Estimates, from a fitted model

For each compound: ML-estimated elastic stiffness constant C12 [GPa]; ML-estimated bulk modulus B [GPa]; ML-estimated isotropic shear modulus [gigapascals]; ML-estimated melting point [K]
Pt4Cu 220 253 75 1627
F₂ 3.6 4.01 3.52 78.0
AgBiCd₀.₀₄I₃.₉₆ (Fd-3m, #227) 14 16.5 7.3 657
Fe₀.₅Mn₀.₅ 90 136 83 1645
SrBr3Cl 13 20.2 7.2 576
HgAgNa₃SeS₂ 23 30.2 14.0 982
Cd₅ZnSe₆ 44 54 17.1 1445
Fe₀.₁₂Ir₀.₈₈ 210 322 198 2318
Zr₂La 47 56 21.1 1513
Ga₀.₆Ag₀.₄ 62 77 20.1 577
Rb₀.₀₅Cs₀.₉₅Pb₂Cl₅ 12 16.0 8.6 766
Mg2O 56 85 49.2 1699
Hf₂RbF₉ 18 34.5 20.0 1042
Y₃Sr₂P₃O₁₄ 58 101 52 1886
Sn₅Se₆S₄ 32 32.3 19.8 924
HoCu2B2C 120 159 69 1729
Cs2TeO1.49Cl4.51 7.0 9.9 5.1 621
Al₀.₉₈Mg₀.₀₁Mn₀.₀₀₀₂Ca₀.₀₀₉₈CO₃ 90 130 77 1247
Ga₂Se₀.₄Te₂.₆ 17 34.8 17.8 1098
Cd₂Si 42 63 33.3 854
Re0.7F0.3 190 270 118 2210
Ag₀.₈₂Ge₀.₁₈ 80 95 25.9 892
NiGe₂F₁₀ 14 27.9 23.2 717
Zn₃Ge 47 72 27.9 557